Tc$_{5}$Co$_{2}$V$_{5}$Ta$_{4}$Hf (space group #189) / ML-r2SCAN meta-GGA / abs. cross section per particle volume (small sphere in water, 400–700 nm): 8.34 μm²/μm³
W$_{2}$MoTa$_{5}$ (space group #12) / ML-r2SCAN meta-GGA / abs. cross section per particle volume (small sphere in water, 400–700 nm): 12.8 μm²/μm³
Bi$_{2}$Cu$_{7}$S$_{2}$ (space group #12) / ML-r2SCAN meta-GGA / abs. cross section per particle volume (small sphere in water, 400–700 nm): 14.4 μm²/μm³
ZnScZrLa$_{4}$Ge (space group #64) / ML-r2SCAN meta-GGA / abs. cross section per particle volume (small sphere in water, 400–700 nm): 16.7 μm²/μm³
Sn$_{4}$Zn$_{3}$ (space group #166) / ML-r2SCAN meta-GGA / abs. cross section per particle volume (small sphere in water, 400–700 nm): 5.90 μm²/μm³
Ti4ZnSnC2 (space group P-6m2) / ML-r2SCAN meta-GGA / abs. cross section per particle volume (small sphere in water, 400–700 nm): 15.0 μm²/μm³
MoAu$_{2}$C$_{2}$ (space group #127) / ML-r2SCAN meta-GGA / abs. cross section per particle volume (small sphere in water, 400–700 nm): 13.7 μm²/μm³
RhIrNi$_{6}$Co$_{14}$ (space group #123) / ML-r2SCAN meta-GGA / abs. cross section per particle volume (small sphere in water, 400–700 nm): 12.5 μm²/μm³
Ir$_{5}$Ni$_{8}$In$_{16}$Y$_{2}$La$_{7}$ (space group #164) / ML-r2SCAN meta-GGA / abs. cross section per particle volume (small sphere in water, 400–700 nm): 16.8 μm²/μm³
Mg4NbIrRuAu (space group F-43m) / ML-r2SCAN meta-GGA / abs. cross section per particle volume (small sphere in water, 400–700 nm): 13.3 μm²/μm³
HfTiNi2Cu2Zn2 (space group P-4m2) / ML-r2SCAN meta-GGA / abs. cross section per particle volume (small sphere in water, 400–700 nm): 15.6 μm²/μm³
AlY$_{3}$C$_{3}$ (space group #51) / ML-r²SCAN+rVV10 / abs. cross section per particle volume (small sphere in water, 400–700 nm): 19.5 μm²/μm³